Predictions of a model fitted to DFT (not calculations).

When rhombohedral Ga$_{2}$Ba$_{3}$O$_{6}$ in R3 is calculated with ML-HSE06, the high-frequency dielectric constant ε$_{∞}$ is 3.30.
We ran ML-r2SCAN on monoclinic Co$_{4}$TlNb$_{4}$Cs$_{3}$Se$_{12}$ in Cm and found that its high-frequency dielectric constant ε$_{∞}$ is 8.6.
We ran ML-r2SCAN on Ba3ScInSb4 in Pmn21 and found that its high-frequency dielectric constant ε$_{∞}$ is 9.6.
When monoclinic GaZnKS$_{3}$ in Cm is calculated with ML-r2SCAN and r2SCAN+rVV10, the high-frequency dielectric constant ε$_{∞}$ is 4.55.
When tetragonal TiCu$_{4}$Se$_{4}$ in I$\bar{4}$2m is calculated with ML-HSE06, the high-frequency dielectric constant ε$_{∞}$ is 8.1.
We ran ML-r2SCAN on Sr3MgSiN4 in P21 and found that its high-frequency dielectric constant ε$_{∞}$ is 5.14.
When monoclinic Ti$_{3}$Ca$_{2}$O$_{8}$ in C2/m is calculated with ML-HSE06, the high-frequency dielectric constant ε$_{∞}$ is 4.13.
When monoclinic TiNa$_{2}$O$_{3}$ in C2/c is calculated with ML-r2SCAN, the high-frequency dielectric constant ε$_{∞}$ is 3.20.
We ran ML-HSE06, on the structure from r2SCAN+U on tetragonal MnTh$_{3}$As$_{4}$O$_{15}$ in P4/n and found that its high-frequency dielectric constant ε$_{∞}$ is 3.68.
We ran ML-HSE06 on orthorhombic AlFe$_{2}$LaSr$_{2}$O$_{7}$ in Cmm2 and found that its high-frequency dielectric constant ε$_{∞}$ is 3.96.
When orthorhombic CdBaO$_{2}$ in Pnma is calculated with ML-r2SCANh, the high-frequency dielectric constant ε$_{∞}$ is 4.36.
When MgRuO4 in P2/c is calculated with ML-PBEsol+U, the high-frequency dielectric constant ε$_{∞}$ is 11.0.
We ran ML-HSE06 on monoclinic Bi$_{2}$Si$_{2}$O$_{7}$ in C2/m and found that its high-frequency dielectric constant ε$_{∞}$ is 3.79.
We ran ML-r2SCAN and r2SCAN+rVV10 on monoclinic SnIn$_{6}$Te$_{10}$ in C2 and found that its high-frequency dielectric constant ε$_{∞}$ is 9.3.
When trigonal Pb$_{2}$Tl$_{2}$Ge$_{2}$O$_{7}$ in P$\bar{3}$ is calculated with ML-r2SCAN, the high-frequency dielectric constant ε$_{∞}$ is 4.40.
When Ba3CrO3 in P-1 is calculated with ML-HSE06, the high-frequency dielectric constant ε$_{∞}$ is 5.94.
When hexagonal BeRbCl$_{3}$ in P6$_{3}$/mmc is calculated with ML-HSE06, the high-frequency dielectric constant ε$_{∞}$ is 2.57.
When Al27AsP26 in F-43m is calculated with ML-r2SCAN, the ε$_{elec}$ from r2SCAN is 7.28.
We ran ML-r2SCAN on hexagonal AlRbSiO$_{4}$ in P6$_{3}$ and found that its high-frequency dielectric constant ε$_{∞}$ is 2.41.
We ran ML-r2SCAN on orthorhombic ScCaNaGeO$_{5}$ in Cmme and found that its high-frequency dielectric constant ε$_{∞}$ is 3.32.
When hexagonal MnSe in P6$_{3}$/mmc is calculated with ML-r2SCAN, the ε$_{elec}$ from r2SCAN is 8.9.
We ran ML-r2SCAN+U and HSE06 on monoclinic Co$_{2}$Sr$_{3}$O$_{6}$ in C2/c and found that its high-frequency dielectric constant ε$_{∞}$ is 4.44.
We ran ML-HSE06 on tetragonal Hf$_{3}$GeSi$_{2}$O$_{12}$ in I4$_{1}$/a and found that its high-frequency dielectric constant ε$_{∞}$ is 3.90.
We ran ML-r2SCAN on orthorhombic ordered ZnTe$_{0.8}$Se$_{0.2}$ in Imm2 and found that its ε$_{elec}$ from r2SCAN is 7.52.
When orthorhombic ordered SrTe$_{0.25}$Se$_{0.75}$ in Pmmm is calculated with ML-HSE06, the high-frequency dielectric constant ε$_{∞}$ is 4.80.
We ran ML-r2SCAN+U and HSE06 on hexagonal FeCO$_{2}$ in P6$_{3}$/mmc and found that its high-frequency dielectric constant ε$_{∞}$ is 3.66.
When monoclinic ZnLiN in P2$_{1}$/c is calculated with ML-r2SCAN, the ε$_{elec}$ from r2SCAN is 6.15.
When orthorhombic In$_{3}$Cd$_{2}$Ag$_{2}$LiSe$_{8}$ in Pmm2 is calculated with ML-r2SCAN, the ε$_{elec}$ from r2SCAN is 7.12.
We ran ML-HSE06 on cubic CuFr$_{2}$Sb in F$\bar{4}$3m and found that its high-frequency dielectric constant ε$_{∞}$ is 7.39.
We ran ML-HSE06 on TaCs2Cl6 in C2/m, No. 12 and found that its high-frequency dielectric constant ε$_{∞}$ is 3.05.
We ran ML-r2SCAN on tetragonal BeCN$_{2}$ in I$\bar{4}$2d and found that its ε$_{elec}$ from r2SCAN is 3.51.
We ran ML-HSE06 on LaAgPd2O4 in R-3m and found that its high-frequency dielectric constant ε$_{∞}$ is 5.81.